Machine-learning estimates, not calculations

{"formula": "rhombohedral perovskite LaAlO3", "case": "arsenic substitutional on oxygen paired with a fluorine substitutional on oxygen", "xc": "ML-estimated HSE06", "E_b for As_O^+3 + F_O^+1 ⇌ (As_O-F_O)^+4 (isolated defects minus complex) [eV]": -0.14}
{"formula": "α-quartz SiO2", "sg": "P3_221", "case": "arsenic substitutional on silicon paired with the potassium interstitial", "xc": "estimated HSE06", "E_b for As_Si^0 + K_i^+1 ⇌ (As_Si-K_i)^+1 (isolated defects minus complex) [eV]": 0.41}
{"formula": "wurtzite AlN", "sg": "P6_3mc", "case": "cadmium substitutional on aluminum paired with interstitial nitrogen", "xc": "ML-predicted HSE06", "E_b for Cd_Al^0 + N_i^+2 ⇌ (Cd_Al-N_i)^+2 (isolated defects minus complex) [eV]": 1.6}
{"formula": "wurtzite GaN", "sg": "P63mc", "case": "Sc on Ga's site next to interstitial N", "xc": "surrogate HSE06", "E_b for neutral defects (isolated defects minus complex) [eV]": 0.52}
{"formula": "diamond cubic Si", "sg": "Fd-3m", "case": "interstitial Cr next to interstitial Mn", "xc": "surrogate HSE06", "E_b for Cr_i^+1 + Mn_i^0 ⇌ (Cr_i-Mn_i)^+1 (isolated defects minus complex) [eV]": 0.94}
{"formula": "wurtzite BeO", "case": "hafnium substitutional on beryllium paired with a sulfur substitutional on oxygen", "xc": "estimated HSE06", "E_b for Hf_Be^+2 + S_O^0 ⇌ (Hf_Be-S_O)^+2 (isolated defects minus complex) [eV]": 0.34}
{"formula": "rutile GeO2", "case": "molybdenum substitutional on germanium paired with a nitrogen substitutional on oxygen", "xc": "ML-estimated HSE06", "E_b for Mo_Ge^+1 + N_O^-1 ⇌ (Mo_Ge-N_O)^0 (isolated defects minus complex) [eV]": 1}
{"formula": "4H-SiC", "case": "potassium substitutional on silicon paired with the nitrogen interstitial", "xc": "ML-HSE06", "E_b for K_Si^-1 + N_i^0 ⇌ (K_Si-N_i)^-1 (isolated defects minus complex) [eV]": 1.85}
{"formula": "2H-MoS2", "sg": "P63/mmc", "case": "B on Mo's site next to P on S's site", "xc": "ML-predicted HSE06", "E_b for B_Mo^-2 + P_S^-1 ⇌ (B_Mo-P_S)^-3 (isolated defects minus complex) [eV]": -0.44}
{"formula": "polar orthorhombic HfO2", "sg": "Pca2_1", "case": "lutetium substitutional on hafnium paired with a magnesium substitutional on hafnium", "xc": "ML-estimated HSE06", "E_b for Lu_Hf^-1 + Mg_Hf^0 ⇌ (Lu_Hf-Mg_Hf)^-1 (isolated defects minus complex) [eV]": 0.6}
{"formula": "alpha-Al2O3", "sg": "R-3c", "case": "nitrogen substitutional on oxygen paired with the cobalt interstitial", "xc": "surrogate HSE06", "E_b for neutral defects (isolated defects minus complex) [eV]": 4.78}
{"formula": "diamond-cubic Ge", "sg": "Fd-3m", "case": "Fe on Ge's site next to a vacancy of Ge", "xc": "estimated HSE06", "E_b for Fe_Ge^0 + V_Ge^0 ⇌ (Fe_Ge-V_Ge)^0 (isolated defects minus complex) [eV]": 1.02}
{"formula": "h-BN", "sg": "P63/mmc", "case": "Nb on B's site next to a vacancy of N", "xc": "ML-HSE06", "E_b for neutral defects (isolated defects minus complex) [eV]": 4.31}
{"formula": "HfZrO4", "sg": "Pc", "case": "magnesium substitutional on hafnium paired with an oxygen-on-hafnium antisite, chemically ordered alloy", "xc": "ML-predicted HSE06", "E_b for Mg_Hf^-2 + O_Hf^-4 ⇌ (Mg_Hf-O_Hf)^-6 (isolated defects minus complex) [eV]": -0.47}
{"formula": "cuprite Cu2O", "case": "germanium substitutional on copper paired with the iron interstitial", "xc": "ML-HSE06", "E_b for Ge_Cu^0 + Fe_i^0 ⇌ (Ge_Cu-Fe_i)^0 (isolated defects minus complex) [eV]": 0.74}
{"formula": "bixbyite In2O3", "case": "beryllium substitutional on indium paired with a silicon substitutional on indium", "xc": "ML-predicted HSE06", "E_b for neutral defects (isolated defects minus complex) [eV]": 2.1}
{"formula": "monoclinic Ga2O3", "case": "tantalum substitutional on gallium paired with a zinc substitutional on gallium", "xc": "ML-estimated HSE06", "E_b for Ta_Ga^+2 + Zn_Ga^0 ⇌ (Ta_Ga-Zn_Ga)^+2 (isolated defects minus complex) [eV]": 0.33}
{"formula": "InGaZnO4", "sg": "P2/m", "case": "chromium interstitial paired with the iron interstitial, chemically ordered alloy", "xc": "surrogate HSE06", "E_b for Cr_i^+3 + Fe_i^+2 ⇌ (Cr_i-Fe_i)^+5 (isolated defects minus complex) [eV]": -1.33}
{"formula": "tetragonal SrTiO3", "case": "chlorine substitutional on oxygen paired with an oxygen-on-strontium antisite", "xc": "ML-predicted HSE06", "E_b for neutral defects (isolated defects minus complex) [eV]": 1.89}
{"formula": "β-Si3N4", "sg": "P63/m", "case": "interstitial H next to interstitial Mn", "xc": "ML-HSE06", "E_b for p-type limit, E_F = E_v (isolated defects minus complex) [eV]": -1.43}
{"formula": "monoclinic ZrO2", "sg": "P2_1/c", "case": "sodium substitutional on zirconium paired with the fluorine interstitial", "xc": "estimated HSE06", "E_b for E_F = E_v + E_g/2 (isolated defects minus complex) [eV]": 0.05}
{"formula": "C", "sg": "Fd-3m", "case": "substitutional indium atom paired with a substitutional oxygen atom", "xc": "ML-predicted HSE06", "E_b for E_F = E_v + E_g/2 (isolated defects minus complex) [eV]": 4.39}
{"formula": "wurtzite ZnO", "sg": "P63mc", "case": "As on Zn's site next to Sn on Zn's site", "xc": "ML-HSE06", "E_b for As_Zn^+1 + Sn_Zn^+2 ⇌ (As_Zn-Sn_Zn)^+3 (isolated defects minus complex) [eV]": -0.61}
{"formula": "rutile SnO2", "sg": "P4_2/mnm", "case": "chlorine substitutional on oxygen paired with a fluorine substitutional on oxygen", "xc": "estimated HSE06", "E_b for neutral defects (isolated defects minus complex) [eV]": -0.19}